Machine-learning estimates for known or invented materials

Task: estimate the ML-r²SCAN result for Sr4V6F19 in I23.
Answer: bulk modulus K 59 GPa

Q: What does ML-r²SCAN give for the (110) surface plane of Rb2Se2O7 in C2/c?
A: The IP is 7.01 eV.

Q: What does ML-r²SCAN give for Zr4ZnGa in P4/mcc?
A: The bulk modulus K is 107 GPa.

Q: What does ML-r2SCAN with HSE06 band edges give for a vacancy on the Te sublattice (V_Te) in Cu2CdSnTe2S2 in C2 (growth conditions most conducive to defect formation) (remark: further charges may be stable)?
A: The energy of defect formation with the Fermi level at the gap centre is 1.21 eV.

Q: What does ML-r²SCAN give for V3Tc on top of amorphous Al2O3 (remark: a learned potential made the glass)?
A: The rigid work of separation is 2.78 J/m².

Q: What does ML-HSE give for C2H7O8Ge2Yb in P-1?
A: The estimated VBM–CBM gap is 4.95 eV.

Task: estimate the ML-r2SCAN+rVV10 with HSE06 band edges result for the TaS2–monolayer BiOCl interface (remark: this method failed a lab check).
Answer: n-type barrier height 1.42 eV

Q: What does ML-r2SCAN+rVV10 give for the (11-1) surface plane of Y4As2Se3 in C2/m?
A: The surface energy σ is 0.70 J/m².

Q: What does ML-r2SCAN+rVV10 with HSE06 band edges give for Cr(110)/Mg2SiO4(100)?
A: The n-type barrier height is 2.74 eV.

Q: What does ML-r2SCAN+U give for SrMnHf2O6 in R3?
A: The rigidity modulus is 67 GPa.

Task: estimate the ML-r²SCAN result for the (131) surface plane of ZnGa2Ge2O8 in Cmce (from the bulk band edges).
Answer: IP 7.94 eV

Task: estimate the ML-r2SCAN with HSE06 band edges result for the LaIr2–GaAs(001) interface (remark: this method failed a lab check).
Answer: n-type barrier height 0.39 eV